monoclinic AgSeO2F2 in P21/c, monoclinic by ML-HSE06 -> estimated band gap 2.39 eV
Rb2Cd2BrCl5 in P-1 by ML-r²SCAN+rVV10 (remark: without LO-TO splitting) -> highest Γ-point phonon frequency 258 cm⁻¹
Pmc21 AlGaN2(010) [wurtzite (10-10)] on R-3m Sr3V2O8(01-15) by ML-r²SCAN+rVV10 (remark: this method failed a lab check) -> work of separation per unit area 1.47 J/m2
monoclinic CaAc2GeO6 in P21/c, monoclinic, (112) surface plane by ML-r2SCAN -> ionization potential 5.63 eV